Predictions of a model fitted to DFT for materials that may not exist:

With ML-r²SCAN, we obtain for Dy2 In1 Se1 [Cmcm, no. 63] (remark: 4f levels left out) an estimated band gap of 0.0 eV.